Neural-network predictions for known or invented materials (not first-principles results).

| Crystal | Symmetry | System | Method | Remark | Transition level above valence band (+1/0) [eV] |
|---|---|---|---|---|---|
| calcium manganese chromium oxide (CaMn4CrO8) | P-1, no. 2 | H_i defect | ML-HSE | further charges may be stable | 1.72 |
| yttrium indium gallium sulfide (YInGa2S6) | C2/c, no. 15 | Sb_S defect | ML-r2SCAN+rVV10 with HSE06 band edges | further charges may be stable | 1.19 |
| bismuth pyrotitanate | C2/m, no. 12 | Nb_Ti defect | ML-HSE | further charges may be stable | 3.32 |
| calcium platinum oxide (Ca2Pt3O8) | R-3m, no. 166 | Y_Ca defect | ML-HSE | further charges may be stable | 2.02 |